Properties predicted by machine learning (not simulated directly)

With ML-r²SCAN with HSE06's shift, we obtain for melt-quenched amorphous Ti0.55Si0.45O2 (remark: a learned potential made the glass; this method failed a lab check) a predicted Tauc-plot optical bandgap of 4.4 eV.
With ML-r²SCAN+rVV10, we obtain for the (10-1) face of MoMg3N4 (P1, no. 1) an ionization potential of 4.6 eV.
With ML-DFT-r2SCAN, we obtain for amorphous Nb75In18B7 oxide (remark: a learned potential made the glass) a static dielectric constant of 20.
With ML-r²SCAN and r²SCAN+rVV10, we obtain for InEuBa3O6 (R-3c, no. 167) an ε(0) of 16.
Calculations on a-Ni0.55Au0.37Ti0.08 with ML-DFT-r2SCAN (remark: a learned potential made the glass) yield a density ρ of 13.2 g/cm³.
Calculations on Cu and Te on each other's sites in Pu5Cu2Te (I4/mcm) (charge: 0) with ML-DFT-r2SCAN yield an antisite pair formation energy (nearby sites) of 1.3 eV.
Calculations on Na2AgRhF8 (Cmmm) with ML-G0W0 with spin-orbit coupling yield a predicted bandgap of 2.9 eV.
With ML-DFT-r2SCAN, we obtain for KRbH2AsO4F3 (C2/c, no. 15) a heat of formation of -1.9 eV atom⁻¹.
With ML-DFT-r2SCAN, we obtain for LuSF (P21/m) an electronic contribution to the dielectric constant of 4.5.
Calculations on the interface of In with AlSb, coherently strained to (001)-oriented InP with ML-HSE06 with spin–orbit coupling (remark: this method failed a lab check) yield a conduction band offset ΔEc (positive if lower in In) of 0.5 eV.
With ML-DFT-r2SCAN, we obtain for amorphous Sr52Si43Ta5 oxide (remark: a learned potential made the glass) a formation energy of -3.2 eV atom⁻¹.
Calculations on the interface between Mo3Ga and O-terminated diamond (001) with ML-DFT-r2SCAN yield an interfacial energy σ of -1.5 J/m².